A fitted model's guesses:

an ML model of the study of a defect (r²SCAN, against HSE06's band edges) gives Te incorporated on the I sublattice in cuprous iodide (space group F4̄3m) (remark: further charges may be stable) a defect's formation energy in mid-gap, under the growth that favours it of 0.00 eV. ML-r²SCAN+rVV10 gives 1L MoTe₂ contacted by Tl(0001) a unrelaxed work of separation of 0.48 J/m². ML-PBEsol + spin-orbit coupling gives SrYCu₂Sn₄ (space group I4̄3m) a phonon-limited resistivity at 300 K of 53 μΩ cm. ML-r²SCAN and HSE06 gives BaVTeO₆ (space group P3̄1c) a static dielectric constant of 12.6. ML-r²SCAN+rVV10 predicts that amorphous Hf₀.₄₈Zr₀.₂₈Bi₀.₂₄Ox (remark: a learned potential made the glass) has a formation energy of -3.19 eV/atom. ML-r2SCAN meta-GGA predicts that the calcium orthosilicate (111) surface (space group Pbam) (from the bulk band edges) has an ionization energy of 4.62 eV. ML-r2SCAN meta-GGA gives the Fe₁₃Pb₂ (100) surface (space group P1̄) a work function of 4.12 eV. an ML model of a dielectric-dependent hybrid + spin-orbit coupling predicts that the K₀.₅Ag₀.₅NbO₃/Sr₀.₅Pb₀.₅TiO₃ heterojunction, pseudomorphic on NdScO₃(001) (remark: this method failed a lab check) has an electron barrier from the first layer into the second of 0.47 eV. ML-DD-RSH-CAM gives the Ge self-interstitial in germanium (space group Pnnm) (remark: further charges may be stable) a transition level above valence band (+1/0) of 0.50 eV. ML-r2SCAN meta-GGA predicts that Ag₁₅Pt₂Rh₁₅S₃₂ (space group P2/m) has a bulk modulus of 102 GPa. ML-r2SCAN meta-GGA gives crystalline Hf₃AlN₄/a-ZrO₂, with 4.5 O/nm² at the interface (remark: a learned potential made the glass; this method failed a lab check) an effective work function of 3.67 eV. ML-r²SCAN+rVV10 predicts that zinc-blende AlSb(110) covered by bcc Li(110) (remark: this method failed a lab check) has a work of separation of 1.42 J/m². ML-r²SCAN+U gives AgNiFeSnO₅ (space group Cmc2₁) (300 K) an isotopically pure lattice thermal conductivity of 4.6 W/(m K). ML-r²SCAN with HSE06 band edges gives VP on BeTe(110) (remark: this method failed a lab check) an electron barrier of 1.74 eV. ML-r2SCAN meta-GGA predicts that Y4ScAgCa2 (space group R-3m) has a plasma frequency of 1.87 eV. ML-r²SCAN+rVV10 gives Ag₂Te₂S (space group C2/m) a shear modulus of 8.6 GPa.